* P-3m1 MgI2(0001) on Cmce BaB2Se6(001): ML-r²SCAN+rVV10 (remark: this method failed a lab check) ideal work of separation (W_sep) 0.17 J/m2
* Pm-3m TbMg(100) on Cmcm Sr3Sn2O7(100): ML-r²SCAN+rVV10 (remark: this method failed a lab check) ideal work of separation (W_sep) 1.74 J/m2
* tetragonal NbTe₄(100) on cubic ZrRh₃(110): ML-r²SCAN+rVV10 (remark: this method failed a lab check) ideal work of separation (W_sep) 2.46 J/m2
* rhombohedral CaCN₂(011̄2) on perovskite KMgH₃(100): ML-r²SCAN+rVV10 (remark: this method failed a lab check) ideal work of separation (W_sep) 0.51 J/m2
* tetragonal CsAgO(101) on orthorhombic ScAlN₂(010) [wurtzite (10-10)]: ML-r²SCAN+rVV10 (remark: this method failed a lab check) ideal work of separation (W_sep) 1.08 J/m2
* cubic TiN(100) on NaCl-type HoS(100): ML-r²SCAN+rVV10 (remark: this method failed a lab check) ideal work of separation (W_sep) 1.02 J/m2
* Pnma LaInO3(001) on I-4 Cu2ZnSnS4(001), fit 2: ML-r²SCAN+rVV10 (remark: this method failed a lab check) ideal work of separation (W_sep) 1.15 J/m2
* bcc Nb(100) on monoclinic Pt₃Si(111̄), fit 2: ML-r²SCAN+rVV10 (remark: this method failed a lab check) ideal work of separation (W_sep) 4.71 J/m2
* orthorhombic Co₂Si(100) on hexagonal Zn(0001): ML-r²SCAN+rVV10 (remark: this method failed a lab check) ideal work of separation (W_sep) 3.61 J/m2
* rhombohedral Ge₄As₂Te₇(0001) on zinc-blende ZnTe(110): ML-r²SCAN+rVV10 (remark: this method failed a lab check) ideal work of separation (W_sep) 0.22 J/m2
* tetragonal ZrSiSe(001) on tetragonal Ba₂CaWO₆(110): ML-r²SCAN+rVV10 (remark: this method failed a lab check) ideal work of separation (W_sep) 0.55 J/m2
* P42/mnm MoO2(101) on Fd-3m Ge(100): ML-r²SCAN+rVV10 (remark: this method failed a lab check) ideal work of separation (W_sep) 1.38 J/m2